Surrogate-model predictions

## sapphire (Al2O3), Ba_Al-H_i complex
ML-HSE06 results
pair binding energy (Ba_Al(-1) + H_i(-1) → Ba_Al–H_i(-2)): -0.14 eV

## wurtzite zinc(II) oxide (P6_3mc), pair made of a vanadium interstitial and a Zn interstitial
ML-estimated HSE06 results
remark: shallow levels aren't counted
(+5/+4) charge transition level above the VBM: 0.57 eV